Machine-learning estimates, not calculations

## rutile GeO2 (space group P42/mnm), Cd on Ge's site next to Mg on Ge's site
surrogate DFT-HSE06 results
binding energy E$_b$ (positive = bound) for Fermi energy at mid-gap: -0.85 eV

## θ-Al$_2$O$_3$ (space group #12), pair made of the K interstitial and the Mn interstitial
ML-DFT-HSE06 results
binding energy E$_b$ (positive = bound) for K$_{i}^{+1}$ + Mn$_{i}^{+2}$ ⇌ (K$_{i}$-Mn$_{i}$)$^{+3}$: -0.86 eV

## InGaZnO$_4$ (space group #10), pair made of a Mg atom occupying a Zn lattice site and a Zr atom occupying a Ga lattice site, an ordered alloy
ML-DFT-HSE06 results
binding energy E$_b$ (positive = bound) for neutral defects: 0.06 eV

## GaAs, pair made of Ga on the As site and a Zr atom occupying a Ga lattice site
ML-predicted DFT-HSE06 results
binding energy E$_b$ (positive = bound) for Ga$_{As}^{-2}$ + Zr$_{Ga}^{+1}$ ⇌ (Ga$_{As}$-Zr$_{Ga}$)$^{-1}$: 0.92 eV

## quartz (SiO$_2$) (space group #154), pair made of a P atom occupying a Si lattice site and a S atom occupying an O lattice site
ML-DFT-HSE06 results
binding energy E$_b$ (positive = bound) for Fermi energy at mid-gap: 0.24 eV

## HfO$_2$ (space group #29), pair made of an In atom occupying a Hf lattice site and the O self-interstitial
estimated DFT-HSE06 results
binding energy E$_b$ (positive = bound) for Fermi energy at the conduction band edge: -0.04 eV

## antiferrodistortive SrTiO$_3$, pair made of a Se atom occupying an O lattice site and a Ta atom occupying a Ti lattice site
ML-estimated DFT-HSE06 results
binding energy E$_b$ (positive = bound) for Se$_{O}^{+6}$ + Ta$_{Ti}^{+1}$ + h⁺ ⇌ (Se$_{O}$-Ta$_{Ti}$)$^{+8}$: -0.29 eV

## tungstenite (WS$_2$) (space group #194), pair made of a Si atom occupying a S lattice site and the Fe interstitial
ML-DFT-HSE06 results
binding energy E$_b$ (positive = bound) for Si$_{S}^{0}$ + Fe$_{i}^{+2}$ ⇌ (Si$_{S}$-Fe$_{i}$)$^{+2}$: 1.1 eV

## HfZrO$_4$ (space group #7), pair made of a Si atom occupying a Zr lattice site and a Sr atom occupying a Hf lattice site, an ordered alloy
ML-predicted DFT-HSE06 results
binding energy E$_b$ (positive = bound) for Si$_{Zr}^{0}$ + Sr$_{Hf}^{0}$ ⇌ (Si$_{Zr}$-Sr$_{Hf}$)$^{0}$: 1.54 eV

## Si, pair made of Ag on a lattice site and the Cu interstitial
ML-estimated DFT-HSE06 results
binding energy E$_b$ (positive = bound) for Fermi energy at the valence band edge: 0.45 eV

## GaP, pair made of a Si atom occupying a Ga lattice site and the Li interstitial
ML-predicted DFT-HSE06 results
binding energy E$_b$ (positive = bound) for Si$_{Ga}^{+1}$ + Li$_{i}^{+1}$ ⇌ (Si$_{Ga}$-Li$_{i}$)$^{+2}$: -0.43 eV

## GaN, pair made of a Nb atom occupying a Ga lattice site and a Sn atom occupying a Ga lattice site
surrogate DFT-HSE06 results
binding energy E$_b$ (positive = bound) for Nb$_{Ga}^{+1}$ + Sn$_{Ga}^{+1}$ ⇌ (Nb$_{Ga}$-Sn$_{Ga}$)$^{+2}$: -0.36 eV

## zinc-blende SiGe (space group F-43m), Lu on Ge's site next to interstitial H, an ordered alloy
ML-DFT-HSE06 results
binding energy E$_b$ (positive = bound) for Lu$_{Ge}^{-1}$ + H$_{i}^{+1}$ ⇌ (Lu$_{Ge}$-H$_{i}$)$^{0}$: 1.03 eV

## monoclinic ZrO$_2$ (space group #14), pair made of a C atom occupying an O lattice site and a Na atom occupying a Zr lattice site
ML-estimated DFT-HSE06 results
binding energy E$_b$ (positive = bound) for C$_{O}^{+3}$ + Na$_{Zr}^{-3}$ ⇌ (C$_{O}$-Na$_{Zr}$)$^{0}$: 2.82 eV

## ZnSe, pair made of a F atom occupying a Se lattice site and an Y atom occupying a Zn lattice site
ML-predicted DFT-HSE06 results
binding energy E$_b$ (positive = bound) for F$_{Se}^{-1}$ + Y$_{Zn}^{+1}$ ⇌ (F$_{Se}$-Y$_{Zn}$)$^{0}$: 1.22 eV

## wurtzite AlN (space group P63mc), Mn on Al's site next to interstitial vanadium (V, which isn't a vacancy)
surrogate DFT-HSE06 results
binding energy E$_b$ (positive = bound) for neutral defects: 3.41 eV